According to ML-DFT-r2SCAN, glassy Zr$_{21.3}$Ba$_{10.3}$Hf$_{5.1}$O$_{63.2}$ (remark: a learned potential made the glass) has an ε(0) of 18.9.

According to ML-DFT-r2SCAN, glassy Al$_{31.4}$Si$_{9.2}$Ta$_{1.3}$O$_{37.2}$N$_{20.9}$ (remark: a learned potential made the glass) has a formation energy of -2.33 eV/atom.

According to ML-DFT-r2SCAN, a (0 1 0)-oriented orthorhombic Ba$_{2}$WO$_{5}$ surface (Cmcm, no. 63) (from the bulk band edges) has an ionization potential (IP) of 5.26 eV.

At the ML-r²SCAN+rVV10 level, a (1 0 1)-oriented orthorhombic CsRbKAuPb$_{3}$Sn surface (Pmn2$_{1}$, no. 31) shows a surface energy per unit area of 0.32 J/m2.

At the ML-DFT-HSE06 level, monoclinic PdSe$_{6}$Cl$_{2}$ (P2$_{1}$/c, no. 14) shows a predicted E$_{g}$ of 1.94 eV.

According to ML-r²SCAN+rVV10, a (11$\bar{2}$1)-oriented trigonal Sc$_{2}$CoAgSn$_{2}$ surface (P3m1, no. 156) has a surface energy per unit area of 1.41 J/m2.

According to ML-DFT-r2SCAN, Hf₂ZrNbMoC₅ (P6₃mc) has a predicted E$_{g}$ of 0.00 eV.

According to an ML model of a dielectric-dependent hybrid with spin–orbit coupling, SrHf0.5Sn0.5O3/Ba0.5Pb0.5TiO3 on AgNbO3(001) (remark: this method failed a lab check) has a band offset VBM(SrHf$_{0.5}$Sn$_{0.5}$O$_{3}$) − VBM(Ba$_{0.5}$Pb$_{0.5}$TiO$_{3}$) of -1.62 eV.

According to ML-DFT-r2SCAN, amorphous As10Se42Te48 (remark: a learned potential made the glass) has an ε(0) of 24.0.

At the ML-r²SCAN+rVV10 level, monoclinic ordered Sn$_{0.5}$Ge$_{0.5}$Se$_{0.5}$S$_{0.5}$ (P2$_{1}$/m, no. 11) shows a K$_{0}$ of 30.1 GPa.

According to ML-DFT-r2SCAN, a (11$\bar{2}$1)-oriented hexagonal YZr$_{2}$B$_{6}$ surface (P6/mmm, no. 191) has a work function φ of 3.58 eV.

According to ML-r²SCAN, from the Fermi surface, tetragonal Pd$_{3}$Zn$_{2}$ (I4/mmm, no. 139) has a mean intraband plasma frequency of 6.54 eV.

At the ML-DFT-r2SCAN level, SrC2N4H2 (C2/c) shows a static dielectric constant κ of 6.6.

At the ML-DFT-r2SCAN level, tetragonal W$_{4}$Pt$_{3}$Au (P4/mmm, no. 123) shows a rigidity modulus of 133 GPa.

According to ML-r²SCAN+rVV10 with HSE06 band edges, the BeO(0001)B/Ba$_{3}$As$_{14}$(010) interface has a band offset VBM(BeO) − VBM(Ba$_{3}$As$_{14}$) of -3.32 eV.

According to ML-DFT-HSE06, orthorhombic sodium peroxide (Na$_{2}$O$_{2}$) (Immm, no. 71) has an optical permittivity ε$_{opt}$ of 2.26.